Output of a DFT surrogate for known or invented materials (not first-principles results)

With ML-r²SCAN, we obtain for a (001)-oriented WRuOs surface (space group Cmcm, orthorhombic) a work function Φ of 4.85 eV.
With ML-r2SCAN+U, we obtain for Mg<sub>7</sub>NiO<sub>8</sub> (space group P4/mmm, tetragonal) a formation energy of -2.82 eV per atom.
With ML-r²SCAN, we obtain for a (310)-oriented Al<sub>3</sub>TaOs<sub>4</sub> surface (space group Im-3m, cubic) a surface energy of 3.17 J/m2.
With ML-r2SCAN+rVV10, we obtain for Cs<sub>3</sub>Li<sub>2</sub>S<sub>4</sub> (space group Pnma, orthorhombic) (at 300 K) an isotopically pure κ<sub>ph</sub> of 0.63 W/m·K.
Calculations on Ba on Hg's site in HgCdSeS (space group R3m) with ML-r2SCAN+rVV10 with HSE06 band edges (remark: further charges may be stable) yield an E(+/0) - E<sub>VBM</sub> of 0.03 eV.
Calculations on C<sub>2</sub>H<sub>5</sub>N<sub>3</sub>O<sub>4</sub>Se<sub>2</sub> (space group P2<sub>1</sub>2<sub>1</sub>2<sub>1</sub>, orthorhombic) with ML-HSE06 yield a predicted VBM–CBM gap of 4.54 eV.
With ML-HSE06, we obtain for AgAl<sub>5</sub>S<sub>8</sub> (space group P-4, tetragonal) a predicted VBM–CBM gap of 3.20 eV.
With an ML model of a dielectric-dependent hybrid with spin–orbit coupling, we obtain for the SrHfO<sub>3</sub>–PbHfO<sub>3</sub> heterointerface, strained to SrTiO<sub>3</sub> (001) (remark: this method failed a lab check) a valence band step from PbHfO<sub>3</sub> to SrHfO<sub>3</sub> of -1.19 eV.